Estimated by a model fitted to DFT

Pm-3m NiAl(110) on Pm-3m CoAl(100) / ML-estimated r2SCAN+rVV10 / work of interfacial separation: 4.8 J m-2
Pm-3m Pd3Sn(111) on R-3m GeSb2Te4(0001) / ML-estimated r2SCAN+rVV10 (remark: this method failed a lab check: work of separation) / work of interfacial separation: 1.03 J m-2